Mg₃Bi₂WO₉ (P-3c1, #165); ML-r2SCAN; mh 1.85 m_0
BaSrScTaO₆ (P-1, #2); ML-r2SCAN; mh 2.90 m_0